The numbers that follow are not calculations or measurements: all are machine-learned estimates of what the specified method would give. Some random noise has been added.

For one W atom in an interstitial position added to a cluster of one Sn substituted next to a vacancy in silicon (remark: all defects neutral), ML-predicted HSE06 gives the incremental interstitial binding energy as 2.79 eV.
Note that the ML-predicted HSE06 neutral binding energy (referenced to the two isolated neutral defects, positive if pairing is favoured) for an extra Mo atom between lattice sites directly beside a substitutional Ba atom in silicon is 2.56 eV.
Note on a substitutional Br atom and a single Si vacancy in adjacent positions in the Si (Fd-3m) lattice: pair binding energy (neutral charge states, negative if unbound) with ML-predicted HSE06 is about 3.0 eV.
For the incremental binding energy (separate cluster and interstitial minus the combined complex, all neutral) for the complex formed when the B_i defect joins the Zn4V cluster in silicon, the ML-predicted HSE06 value is 2.0 eV.
Method: ML-predicted HSE06; property: defect-defect binding energy; structure: one Pd atom in place of a host Si atom paired with the Ru_i defect at nearest-neighbour distance in SiGe (F-43m) (remark: all defects neutral); value: about 1.9 eV.
According to ML-predicted HSE06, the binding energy (drop in energy from two distant neutral defects to one neutral pair) for substitutional Si paired with Y on a host lattice site at nearest-neighbour distance in germanium equals about 0.3 eV.
Question: For Ge with Sb substituting for Ge sitting right next to Co occupying one Ge site, what is the association energy (energy released on pairing, with all species neutral) in ML-predicted HSE06? Answer: about 1.3 eV.
The entry for the defect in Si made by adding Ta at an interstitial site to a monovacancy with one P substituted in its first shell (remark: all defects neutral) records the ML-predicted HSE06 stepwise interstitial binding energy as 3.1 eV.
With the ML-predicted HSE06 functional, the interstitial detachment energy (cost of moving the added interstitial far from the cluster, all species neutral) for Si containing H at an interstitial site attached to a single N3V defect works out to 3.0 eV.
Note that the ML-predicted HSE06 binding energy (neutral pair relative to its separate neutral parts, positive if bound) for the first-neighbour pair formed by an interstitial Pd atom and the Au_Si substitutional defect in SiGe, ordered as zinc blende (the real alloy is random) is about 1.3 eV.
Within ML-predicted HSE06, the neutral-state binding energy for Sr occupying one Ge site as a nearest neighbour of one Sn atom in place of a host Si atom in SiGe (F-43m) comes to about 0.72 eV.
